Estimates, from a fitted model

# ML-estimated high-frequency dielectric constant; ML-estimated heat conductivity [W/(m K)]; ML-estimated band gap E_g [eV]
Tb2CdO4, 3.95 2.94 3.63
MoCl0.7175Br2.1525, 4.25 1.41 2.22
Cd2Si, 17.5 7.4 0.51
NaLu2F7, 2.12 2.80 10.34
Zr3Ga7O15, 3.98 5.9 4.82
MnCoO2, 5.1 6.5 3.00
HIO4, 3.27 2.75 3.46
Sr3Yb2(PO4)4, 2.87 2.96 3.83